Learned estimates of DFT results for possibly hypothetical materials (not simulated directly):

Calculations on Pt3Sn(111) on SrMoO4(112) (scheelite structure) with ML-r2SCAN+rVV10 with HSE06 band edges yield an electron barrier of 1.6 eV.

Calculations on the barium tungstate (101) (scheelite structure)/indium(101) interface with ML-r2SCAN+rVV10 with HSE06 band edges yield an electron barrier of 2.2 eV.

Calculations on the Pb-terminated lead titanate (100) (tetragonal perovskite structure)/molybdenum(110) interface with ML-r2SCAN+rVV10 with HSE06 band edges yield an electron barrier of 0.7 eV.

With ML-r2SCAN+rVV10 with HSE06 band edges, we obtain for the Al₂SiO₅(101) (andalusite structure)/cadmium(0001) interface an electron barrier of 2.4 eV.

With ML-r2SCAN+rVV10 with HSE06 band edges, we obtain for Cr(110) on CaMoO4(001) (scheelite structure) an electron barrier of 0.6 eV.

Calculations on CoAl(110) on Ta3N5(110) (pseudobrookite structure) with ML-r2SCAN+rVV10 with HSE06 band edges yield an electron barrier of 0.4 eV.

With ML-r2SCAN+rVV10 with HSE06 band edges, we obtain for TiN(001) on SnO2(110) (rutile structure) an electron barrier of -0.6 eV.

With ML-r2SCAN+rVV10 with HSE06 band edges, we obtain for the disilicon dinitride oxide (110) (sinoite structure)/thallium(0001) interface an electron barrier of 4.1 eV.

Calculations on Cu(111) on BeO(10−10) (wurtzite structure) with ML-r2SCAN+rVV10 with HSE06 band edges yield an electron barrier of 5.3 eV.

With ML-r2SCAN+rVV10 with HSE06 band edges, we obtain for the lithium gallate (010) (β-NaFeO2 structure)/CuAu(101) interface an electron barrier of 2.0 eV.

With ML-r2SCAN+rVV10 with HSE06 band edges, we obtain for the silica(111) (α-cristobalite structure)/nickel monoaluminide (110) interface an electron barrier of 4.5 eV.

Calculations on the BaO-terminated barium titanate (001) (cubic perovskite structure)/molybdenum(110) interface with ML-r2SCAN+rVV10 with HSE06 band edges yield an electron barrier of 0.6 eV.

Calculations on the tantalum pentoxide (111) (B-type pentoxide structure)/niobium(110) interface with ML-r2SCAN+rVV10 with HSE06 band edges yield an electron barrier of 0.7 eV.

With ML-r2SCAN+rVV10 with HSE06 band edges, we obtain for the indium oxide (011̄2) (corundum structure)/iron(110) interface an electron barrier of -0.5 eV.

With ML-r2SCAN+rVV10 with HSE06 band edges, we obtain for Ga(010) on Sr-ended SrHfO3(010) (orthorhombic perovskite structure) an electron barrier of 2.0 eV.

With ML-r2SCAN+rVV10 with HSE06 band edges, we obtain for the zirconium silicate (100) (zircon structure)/iron(110) interface an electron barrier of 2.0 eV.